Surrogate-model predictions

surrogate HSE06 gives one As atom in place of a host N atom and the Mg-on-Si substitution on neighbouring sites in β-Si3N4 (remark: shallow levels aren't counted) a transition level below conduction band (+2/+1) of 4.39 eV.